# Predictions of a model fitted to DFT for real and hypothetical materials (not calculations)

Compound	Space group	Case	Theory	Energy of formation [eV]
AgAsSe$_{2}$	R-3, No. 148	neutral vacant arsenic site (VAs), As-rich	ML-r2SCAN+rVV10	1.46
Co$_{6}$ZnAl	I4$_{1}$/amd, No. 141	neutral vacant zinc site (VZn), Zn-rich	ML-r2SCAN	1.75
SrO$_{2}$	I4/m, No. 87	neutral vacant strontium site (VSr), Sr-rich	ML-r2SCAN	7.66
FeSe$_{2}$	P6$_{3}$/mmc, No. 194	neutral vacant selenium site (VSe), Se-rich	ML-r2SCAN+rVV10	1.76
Co$_{2}$YGe	Fm-3m, No. 225	neutral vacant yttrium site (VY), Y-rich	ML-r2SCAN	1.85
LaYLu2C4	P-6m2	neutral C vacancy, C-rich	ML-r2SCAN	1.12
Tl$_{2}$Sn$_{2}$O$_{7}$	Fd-3m, No. 227	neutral vacant oxygen site (VO), O-rich	ML-r2SCAN	1.59
Ho$_{6}$RhSb$_{2}$	P-62m, No. 189	neutral vacant rhodium site (VRh), Rh-rich	ML-r2SCAN	2.80
Zr$_{3}$PbO$_{8}$	Immm, No. 71	neutral vacant oxygen site (VO), O-rich	ML-r2SCAN	2.30
GeTa$_{2}$Te$_{4}$	P2$_{1}$/c, No. 14	neutral vacant tellurium site (VTe), Te-rich	ML-r2SCAN	2.67
Sr$_{2}$C$_{13}$O$_{2}$	P321, No. 150	neutral vacant oxygen site (VO), O-rich	ML-r2SCAN	4.83
NiCu$_{3}$Ti$_{4}$O$_{12}$	Im-3, No. 204	neutral vacant titanium site (VTi), Ti-rich	ML-r2SCAN	12.57